Estimated by a model fitted to DFT

Calculations on Se migration by the vacancy mechanism in HfSiO4 (space group I41/amd) (zircon-type, on O's site, paired with a vacancy of O, charge +2) with ML-estimated r2SCAN yield a migration energy of 2.98 eV.
With estimated r2SCAN, we obtain for W on interstitial sites, q = +1 in β-Ga2O3 a diffusion barrier of 0.92 eV.
Calculations on W in interstitial configuration carrying total charge +3 in TiO2 (space group I41/amd) (anatase) with surrogate r2SCAN yield an activation energy for migration of 1.87 eV.
With ML-predicted r2SCAN, we obtain for Fe_i with charge +1 in LiTaO3 (rhombohedral) a migration barrier of 1.16 eV.
With ML-r2SCAN, we obtain for Ni(i) [+1] in diamond a migration barrier of 0.41 eV.
With surrogate r2SCAN, we obtain for Ti_int in the +1 charge state in SnO (tetragonal) a long-range migration barrier of 0.93 eV.
With ML-r2SCAN, we obtain for mobile interstitial He in rock-salt TiN an energy barrier for diffusion (excluding formation) of 0.66 eV.
With ML-r2SCAN, we obtain for He atom at an interstitial site in fcc Ag a hopping barrier for long-range diffusion of 0.11 eV.
Calculations on Ti in interstitial configuration carrying total charge +4 in ZrO2 (space group P42/nmc) (tetragonal) with surrogate r2SCAN yield a diffusion barrier of 2.51 eV.
With ML-r2SCAN, we obtain for migration of interstitial platinum in YOF (space group R-3m) (rhombohedral, charge +2) a kinetic barrier to long-range diffusion of 2.2 eV.
Calculations on interstitial I atoms with charge -1 in La2O3 (hexagonal) with estimated r2SCAN yield a hopping barrier for long-range diffusion of 0.92 eV.
With surrogate r2SCAN, we obtain for the Ag_Si-V_Si pair in NiSi2 (space group Fm-3m) (fluorite-type) a long-range migration barrier of 1.79 eV.
With ML-r2SCAN, we obtain for In hopping via vacancies in ZnO (space group P63mc) (wurtzite, on Zn's site, paired with a vacancy of Zn, charge -1) a kinetic barrier to long-range diffusion of 1.19 eV.
Calculations on Sn in interstitial configuration [+1] in SiC (3C) with estimated r2SCAN yield a migration barrier of 3.18 eV.
Calculations on P_i, q = 0 in WS2 (space group P63/mmc) (bulk 2H) with surrogate r2SCAN yield a rate-limiting migration barrier of 0.93 eV.
Calculations on interstitially diffusing N in the -1 charge state in HfO2 (space group Pca21) (polar orthorhombic) with ML-r2SCAN yield a migration enthalpy of 0.86 eV.
Calculations on the interstitial Sn atom carrying total charge +4 in fluorite CaF2 with estimated r2SCAN yield an energy barrier for diffusion (excluding formation) of 2.8 eV.
With ML-r2SCAN, we obtain for S on O moving with a neighbouring V_O, q = 0 in Sc2O3 (space group Ia-3) (bixbyite) a migration enthalpy of 3.06 eV.
Calculations on migration of interstitial Mn in Si2N2O (space group Cmc21) (orthorhombic, charge 0) with ML-r2SCAN yield a migration barrier of 0.33 eV.
With ML-predicted r2SCAN, we obtain for Y migration by the interstitial mechanism in Al2O3 (space group C2/m) (θ-phase, charge +3) a diffusion barrier of 1.32 eV.
Calculations on Co in interstitial configuration with charge +3 in GaN (space group P63mc) (wurtzite) with estimated HSE06 yield a migration barrier of 2.07 eV.
With ML-HSE06, we obtain for Ta interstitial [+5] in ZnTe (space group F-43m) (zinc-blende) an activation energy for migration of 1.74 eV.
Calculations on interstitial W, q = +1 in Si (diamond-cubic) with ML-HSE06 yield a hopping barrier for long-range diffusion of 1.81 eV.
With ML-estimated HSE06, we obtain for migration of interstitial argon in CdTe (space group F-43m) (zinc-blende, charge 0) a migration energy of 0.75 eV.